Surrogate-model predictions

| crystal | method | remark | interface separation energy [J/m²] |
|---|---|---|---|
| film of nickel titanate (0001) on magnesium iodide (0001) | surrogate r²SCAN+rVV10 | - | 0.4 |
| film of tantalum diboride (10$\bar{1}$2) on YZn(100) | surrogate r²SCAN+rVV10 | - | 3.7 |
| film of Hf$_3$Si$_2$(110) on strontium metaantimonate (10$\bar{1}$1) | surrogate r²SCAN+rVV10 | this method failed a lab check: work of separation | 4.3 |
| film of aluminum(110) on Nb$_3$Al$_2$C(110) | surrogate r²SCAN+rVV10 | - | 3.2 |
| film of nickel disilicide (111) on AuSn(0001) | surrogate r²SCAN+rVV10 | - | 2.2 |
| film of titanium trialuminide (101) on strontium tungstate (001) | surrogate r²SCAN+rVV10 | this method failed a lab check: work of separation | 1.2 |
| film of dizirconium silicide (001) on calcium bromide (010) | surrogate r²SCAN+rVV10 | this method failed a lab check: work of separation | 0.8 |
| P6/mmm HfB2(11-20) on Fm-3m Al(111) | surrogate r²SCAN+rVV10 | - | 3.1 |